| Crystal | Symmetry | Functional | F$_{vib}$(200 K) [meV per atom] |
|---|---|---|---|
| ZnAl$_2$GeP$_4$ | I-4 | ML-r2SCAN meta-GGA | 39 |